| compound | symmetry | system | theory | remark | result |
|---|---|---|---|---|---|
| triclinic GeAsS (111) | P-1 | from the bulk band edges | ML-HSE06 | - | ionization potential 5.62 eV |
| monoclinic CuC4N2Al4Cl2 | C2/m | - | ML-r2SCAN+rVV10 | without LO-TO splitting | maximum zone-center phonon frequency (no LO-TO splitting) 1642 cm-1 |
| Pb(111)/InSe monolayer contact | - | - | ML-r2SCAN+rVV10 with HSE06 band edges | this method failed a lab check | Schottky barrier height for electrons 0.09 eV |
| Cu(111)–Ti-terminated Ti3AlC2(0001) interface | - | - | ML-r2SCAN+rVV10 | this method failed a lab check | work of separation (WoS) 4.22 J m⁻² |
| rhombohedral ScFe2Cu2S5 | R3m | temperature: 300 | ML-r2SCAN | - | mean κ_lat at room temperature with no phonon–isotope scattering (r2SCAN phonon BTE) 3.6 W/(m K) |
| monoclinic Rb2Cr4S13 | P2_1/c | - | ML-HSE06 | - | estimated band gap E_g 1.91 eV |
| Sr2SnS4(010)/BiGaO3(001) | - | - | ML-r2SCAN+rVV10 with HSE06 band edges | - | valence-band offset (film minus the substrate) 0.76 eV |
| La2TaO2 | I4/mmm | Ta and La on each other's sites, charge: 0 | ML-r2SCAN | - | energy cost of swapping two nearby atoms 5.05 eV |
| CuZn(110)–ZnF2(110) interface | - | - | ML-r2SCAN+rVV10 | this method failed a lab check | work of separation (WoS) 0.64 J m⁻² |
| triclinic C12H10Cl2N2O4Pd | P-1 | - | ML-r2SCAN+rVV10 | - | effective mass of a hole (m*_h) 11.2 mₑ |
| orthorhombic Sc4S3 | Cmmm | - | ML-r2SCAN+D4 | - | estimated band gap E_g 0.00 eV |
| orthorhombic Sr6Mg5In | Cmmm | - | ML-r2SCAN | - | shear modulus μ 14.3 GPa |